PtZrBa₂O₆ in Fm-3m
functional: ML-r2SCAN
electron Frohlich coupling: 1.51

Pr₂SiO₄CN₂ in P-1
functional: ML-r2SCAN
electron Frohlich coupling: 3.7

AgScSe₂ in P2₁2₁2₁
functional: ML-r2SCAN
electron Frohlich coupling: 1.62

BiNi₂F₇ in P-1
functional: ML-r2SCAN
electron Frohlich coupling: 7.6

H₂₇C₃₂N₄ClO₈ in C2
functional: ML-r2SCAN+rVV10 and r2SCAN
electron Frohlich coupling: 4.8

C₇H₃BaNO₄ in C2/c
functional: ML-r2SCAN
electron Frohlich coupling: 7.2

MgNaAs in P4/nmm
functional: ML-r2SCAN+rVV10 and r2SCAN
electron Frohlich coupling: 0.78

Ga₃BeLiAs₄ in R-3
functional: ML-r2SCAN+rVV10 and r2SCAN
electron Frohlich coupling: 0.158

Rb₂O₂H₂SeF₄ in Cmc2₁
functional: ML-r2SCAN
electron Frohlich coupling: 10.6

CeBa₂SbO₆ in C2/m
functional: ML-r2SCAN
electron Frohlich coupling: 3.8

Mg₃SO₆ in P31m
functional: ML-r2SCAN
electron Frohlich coupling: 2.38

Ca4In2S7 in R3
functional: ML-r2SCAN
electron Frohlich coupling: 1.60